crystal; symmetry; functional; electron spin polarisation at εF [%]
Cl₈Cs₃Cu₂Mn; P2₁/m, #11; ML-r2SCAN+U+rVV10; 99
Al₉Fe₁₆NiPt₅; Immm, #71; ML-r²SCAN; -39